Approximate values from a learned model for known or invented materials:

Q: What does ML-r2SCANh give for Ba8SiGe15O40 (P2)?
A: The predicted bandgap is 4.67 eV.

Q: What does ML-r²SCAN give for a-Ga2O3-SnO2 (molar ratio 56.2:43.8) (remark: a learned potential made the glass)?
A: The static dielectric constant ε0 is 12.5.

Q: What does ML-HSE06+SOC give for GaAs0.9375P0.0625/MgS on Si0.625Ge0.375(001) (remark: this method failed a lab check)?
A: The CBO (second layer relative to the first layer) is 0.38 eV.

Task: estimate the ML-HSE result for interstitial Sb in InSb (F-43m) (remark: further charges may be stable).
Answer: E(0/-1) - E_VBM 0.51 eV